Estimated by a model fitted to DFT

formula & symmetry & case & functional & result \\
\hline
α-Al2O3 & R-3c & H_i-Li_i pair & ML-estimated hybrid DFT (HSE06) & Eb for p-type limit, EF = Ev (positive = bound) -0.13 eV \\
4H-SiC & P63mc & S on C's site next to Sb on Si's site & ML-estimated hybrid DFT (HSE06) & Eb for S_C^{+2} + Sb_Si^{+1} -> (S_C–Sb_Si)^{+3} (positive = bound) -1.49 eV \\
o-HfO2 & Pca21 & Al_Hf-Ba_Hf pair & estimated hybrid DFT (HSE06) & Eb for Al_Hf^{-1} + Ba_Hf^{-2} -> (Al_Hf–Ba_Hf)^{-3} (positive = bound) 0.41 eV \\
indium gallium zinc oxide (InGaZnO4) & P2/m & Si_In-v_Ga pair, an ordered alloy & surrogate hybrid DFT (HSE06) & Eb for Si_In^{+1} + v_Ga^{-2} -> (Si_In–v_Ga)^{-1} (positive = bound) 1.04 eV \\
Si & - & Zn_Si-Mn_i pair & estimated hybrid DFT (HSE06) & Eb for EF = Ev + Eg/2 (positive = bound) 2.01 eV \\
zinc-blende SiGe & F-43m & O on Si's site next to P on Si's site, an ordered alloy & ML-hybrid DFT (HSE06) & Eb for EF = Ev + Eg/2 (positive = bound) 0.45 eV \\
gallium nitride (GaN) & - & Ta_Ga-Ti_Ga pair & ML-estimated hybrid DFT (HSE06) & Eb for Ta_Ga^{+2} + Ti_Ga^{+1} -> (Ta_Ga–Ti_Ga)^{+3} (positive = bound) -0.8 eV \\
zinc oxide (ZnO) & - & Y_Zn-Li_i pair & estimated hybrid DFT (HSE06) & Eb for Y_Zn^{+1} + Li_i^{+1} -> (Y_Zn–Li_i)^{+2} (positive = bound) -0.39 eV \\
bixbyite In2O3 & Ia-3 & C_O-Ca_In pair & surrogate hybrid DFT (HSE06) & Eb for C_O^{+6} + Ca_In^{-1} -> (C_O–Ca_In)^{+5} (positive = bound) 3.18 eV \\
aluminum nitride (AlN) & - & Ca_Al-Fe_Al pair & ML-estimated hybrid DFT (HSE06) & Eb for Ca_Al^{0} + Fe_Al^{0} -> (Ca_Al–Fe_Al)^{0} (positive = bound) 0.44 eV \\
rhombohedral AlLaO3 & R-3c & Hf_Al-Ta_Al pair & ML-hybrid DFT (HSE06) & Eb for Hf_Al^{+1} + Ta_Al^{0} -> (Hf_Al–Ta_Al)^{+1} (positive = bound) 0.32 eV \\
monoclinic ZrO2 & P21/c & Lu on Zr's site next to interstitial Na & surrogate hybrid DFT (HSE06) & Eb for neutral pair from neutral constituents (positive = bound) 4.92 eV \\
β-Si3N4 & - & I_N-Sc_Si pair & ML-estimated hybrid DFT (HSE06) & Eb for I_N^{+2} + Sc_Si^{-1} -> (I_N–Sc_Si)^{+1} (positive = bound) 1.8 eV \\
rutile TiO2 & - & Ni_Ti-Be_i pair & surrogate hybrid DFT (HSE06) & Eb for Ni_Ti^{-2} + Be_i^{+1} -> (Ni_Ti–Be_i)^{-1} (positive = bound) 0.37 eV \\
h-BN & P63/mmc & Na_B-Cr_i pair & ML-predicted hybrid DFT (HSE06) & Eb for p-type limit, EF = Ev (positive = bound) 2.45 eV \\
2H-WSe2 & - & Ca_W-Zr_W pair & ML-estimated hybrid DFT (HSE06) & Eb for Ca_W^{-1} + Zr_W^{-2} -> (Ca_W–Zr_W)^{-3} (positive = bound) -0.28 eV \\
argutite (GeO2) & - & As_Ge-Cu_i pair & surrogate hybrid DFT (HSE06) & Eb for neutral pair from neutral constituents (positive = bound) 1.46 eV \\
α-quartz SiO2 & P3221 & Nb on Si's site next to interstitial K & ML-predicted hybrid DFT (HSE06) & Eb for neutral pair from neutral constituents (positive = bound) 3.09 eV \\
beta-Ga2O3 & C2/m & Mo_Ga-v_O pair & ML-estimated hybrid DFT (HSE06) & Eb for Mo_Ga^{0} + v_O^{0} -> (Mo_Ga–v_O)^{0} (positive = bound) 0.4 eV \\
gallium arsenide (GaAs) & - & C_As-P_As pair & estimated hybrid DFT (HSE06) & Eb for C_As^{-1} + P_As^{0} -> (C_As–P_As)^{-1} (positive = bound) -0.03 eV \\
hexagonal La2O3 & P-3m1 & C on La's site next to Mg on La's site & ML-hybrid DFT (HSE06) & Eb for C_La^{+2} + Mg_La^{+1} -> (C_La–Mg_La)^{+3} (positive = bound) 0.8 eV \\